## cubic Ag(111)/monoclinic Lu2WO6(100)
ML-r2SCAN+rVV10 with HSE06 band edges results
remark: this method failed a lab check
Schottky barrier to the conduction band: 1.0 eV

## (151)-oriented Au2Ba2Sb surface (C2/m)
an ML model of the study of adsorption in HSE06+D4 (starting from r2SCAN's structures) results
CO adsorption energy (HSE06+D4): -0.8 eV